# Machine-learning estimates for known or invented materials (not first-principles results)

With ML-r2SCAN with HSE06 band edges, we obtain for Se on F's site in MgF2 [Pbcn] (remark: further charges may be stable) a charge-state transition level (0/−1) referenced to the VBM of 5.8 eV.

Calculations on Cl on O's site in BaAg2O2 [I41/amd] with ML-HSE (remark: further charges may be stable) yield a charge-state transition level (0/−1) referenced to the VBM of 2.5 eV.